crystal & theory & remark & electron tunneling barrier [eV] \\
\hline
amorphous Ti0.5Si0.5O1.71N0.19 on 4H-SiC & ML-r2SCAN with hybrid band edges & a learned potential made the glass; this method failed a lab check & 0.50 \\
4H-SiC–Sm$_{0.7}$La$_{0.3}$O$_{1.5}$ interface & ML-r2SCAN with hybrid band edges & a learned potential made the glass; this method failed a lab check; 4f levels left out & -0.23 \\
Ge–Dy$_2$Zn$_2$O$_5$ interface & ML-r2SCAN with hybrid band edges & a learned potential made the glass; this method failed a lab check; 4f levels left out & 1.45 \\
Si–Nb$_2$Si$_2$O$_9$ interface & ML-r2SCAN with hybrid band edges & a learned potential made the glass; this method failed a lab check & 0.68 \\
ML WS$_2$–Hf$_{0.8}$Ba$_{0.2}$O$_{1.8}$ interface & ML-r2SCAN with hybrid band edges & a learned potential made the glass; this method failed a lab check & 2.70 \\
GaN–Zr$_3$N$_4$ interface & ML-r2SCAN with hybrid band edges & a learned potential made the glass; this method failed a lab check & -0.01 \\
4H-SiC–Al$_{0.6}$Ti$_{0.4}$O$_{1.7}$ interface & ML-r2SCAN with hybrid band edges & a learned potential made the glass; this method failed a lab check & 0.12 \\
ML WS$_2$–Nb$_{0.8}$Ge$_{0.2}$O$_{2.2}$ interface & ML-r2SCAN with hybrid band edges & a learned potential made the glass; this method failed a lab check & 0.10 \\
4H-SiC–Lu$_{0.6}$Si$_{0.4}$O$_{1.24}$N$_{0.31}$ interface & ML-r2SCAN with hybrid band edges & a learned potential made the glass; this method failed a lab check & 1.07 \\
4H-SiC–Ge$_2$Y$_2$O$_7$ interface & ML-r2SCAN with hybrid band edges & a learned potential made the glass; this method failed a lab check & 0.22 \\
InGaP$_2$–Dy$_2$O$_3$ interface & ML-r2SCAN with hybrid band edges & a learned potential made the glass; this method failed a lab check; 4f levels left out & 1.51 \\
amorphous Sm2Ba2O5 on GaN & ML-r2SCAN with hybrid band edges & a learned potential made the glass; this method failed a lab check; 4f levels left out & 1.12 \\